Estimates, from a fitted model

Columns: ML-estimated volume per atom [Å³ per atom]; ML-estimated total thermal conductivity [W/(m K)]; ML-estimated melting point [K]; ML-estimated enthalpy of formation [eV/atom]
SnRb3Cl5 33.4 0.52 730 -1.9
Cl14LiSc5Si6 24.6 1.9 780 -1.7
S2Sn17 (R-3m, #166) 27.0 16 560 -0.14
Pd2Cu2Ho 15.92 53 1400 -0.53
Ba4Ce2Br2O11 16.98 1.7 1700 -2.6
La1.4Yb0.6Fe25P12 12.37 3.1 1600 -0.53
CaPd 21.8 120 1300 -0.66
FeF8C4OBr3 17.82 1.3 390 -1.4
Mg2GaBiO5 12.44 2.8 1500 -2.3
Cs3CI 44.7 0.55 750 -0.67
PrCd0.8Ni0.2O3 13.39 1.8 1600 -2.5
Hg2Ga6P5H4Cl3 19.84 2.0 750 -0.46
MnC4ClO4 16.77 3.4 750 -0.9
Ge16Pd5Pt10 16.02 17 1200 -0.48
FeNO2F3 12.91 1.9 520 -1.4
Pt3Cs10Cl16 34.2 0.52 820 -1.8
VRb3O8 16.29 1.0 820 -1.4
ScZr2Rb3H6O10 13.07 1.0 1100 -2.3
GaSrB4H3O10 9.69 2.2 1000 -2.4
ClNa5O18Sb8 14.76 1.9 1200 -1.7
NiSiO3 10.12 7.1 1800 -2.4
Mo2LuBa3O9 14.21 2.3 2000 -2.9
NbBr4F 29.1 0.8 480 -1.4
LuFe4Cr2Ge6 14.06 2.8 1400 -0.28
Cu5GaSr2S6 19.00 0.9 1400 -1.0
NiH8C2I2N4O2 13.50 1.9 610 -0.46
V2K4SrS8 26.8 1.0 1100 -1.4
K7Ta3Ge2S15 26.3 0.9 1100 -1.2
VNaH2O4 11.23 2.0 710 -1.8
La5ReSi2O15 13.92 2.3 1900 -3.3
YAsSe 22.1 2.2 1900 -1.6
RbGaBV2HO9 12.80 2.1 1100 -2.3